ML-DFT (r2SCAN) predicts that K2SbH4WO8 in P4_2/mnm, no. 136 has a predicted energy band gap of 1.86 eV.
ML-r2SCAN+rVV10 predicts that EuZr3C2N2 in P4/nmm has a shear modulus G of 144 GPa.
ML-hybrid DFT (HSE06) gives Si4ON4 in Pmc21 an ε_inf of 3.77.
an ML model of a dielectric-dependent hybrid + SOC gives the junction between β-AlGa0.75In0.25O3 and β-Ga2O3 (substrate: β-Al0.5In0.25Ga1.25O3(001)) (remark: this method failed a lab check) a conduction band discontinuity ΔEc (positive if higher in β-Ga2O3) of -0.53 eV.
ML-r2SCAN+rVV10 predicts that scheelite-structured calcium tungstate (001) with a nickel monoaluminide (110) overlayer (remark: this method failed a lab check) has an ideal work of separation of 0.51 J m-2.
ML-r2SCAN on a learned potential's paths predicts that Zn vacancy migration in Nb2V2Zn5O15 in P-1, no. 2 (ion charge: 2, path: the easiest) has a diffusion energy barrier of 0.97 eV.
ML-DFT (r2SCAN) predicts that NbSn4Mo4RhW3 in Cm, no. 8 has a bulk modulus B0 of 197 GPa.
ML-DFT (r2SCAN) predicts that CaLaNiZn in Amm2, no. 38 has a predicted energy band gap of 0.00 eV.
ML-DFT (r2SCAN) gives Ba3Mg4Si4 in Immm, no. 71 a predicted energy band gap of 0.00 eV.
ML-DFT (r2SCAN) gives Ga8SnO14 in C2/m, no. 12 a bulk modulus B0 of 163 GPa.
ML-r2SCAN+rVV10 with HSE06 band edges predicts that monolayer GeS on Rh(110) (remark: this method failed a lab check) has a ΦBn of 0.98 eV.
ML-DFT (r2SCAN) predicts that Li6CoS4 in P6_3mc, no. 186 has a predicted energy band gap of 1.81 eV.
ML-hybrid DFT (HSE06) predicts that a (001)-oriented surface of EuY3(PO4)4 in Cm, no. 8 (from the bulk band edges) has an ionization potential of 8.49 eV.
ML-hybrid DFT (HSE06) gives HfSn2Se6 in Imm2, no. 44 a predicted energy band gap of 1.07 eV.
an ML model of a dielectric-dependent hybrid + SOC gives the junction between lead zirconate and BaGe0.5Sn0.5O3 (substrate: LaScO3(001)) (remark: this method failed a lab check) a valence band discontinuity ΔEv (positive if higher in PbZrO3) of 0.97 eV.
ML-r2SCAN with HSE06 band edges predicts that the Sc5Si3/3C-SiC(100) interface (remark: this method failed a lab check) has a ΦBn of 0.25 eV.
ML-DFT (r2SCAN) gives the scandium arsenide/4H-SiC(000-1) interface an interfacial energy per unit area (γ_int) of 2.15 J m-2.
ML-r2SCAN+rVV10 gives a-GaSe (atomic ratio Ga:Se = 65:35) (remark: a learned potential made the glass) a formation energy of -0.27 eV per atom.
ML-r2SCAN+rVV10 predicts that zirconium carbide (100)/single-layer tin monosulfide has a work per unit area to rigidly separate the interface of 0.91 J m-2.
ML-r2SCAN with HSE06 band edges predicts that the TiPt8/H-terminated diamond(100) interface (remark: this method failed a lab check) has a ΦBn of 4.90 eV.
ML-DFT (r2SCAN) gives Ca2Rh3As in R-3m, no. 166 a predicted energy band gap of 0.00 eV.
ML-DFT (r2SCAN) gives a neutral Ir monovacancy in Sc5NiIr4 in P4/mmm, no. 123 (Ir-rich regime) a formation energy E_f of 1.68 eV.
ML-DFT (r2SCAN) predicts that Ge4Al in P2_1/m, no. 11 has a bulk modulus B0 of 69 GPa.
ML-PBEsol + SOC predicts that Mg3Zr6Cu10Sn4 in Im-3, no. 204 has a bulk resistivity at room temperature of 78 μΩ-cm.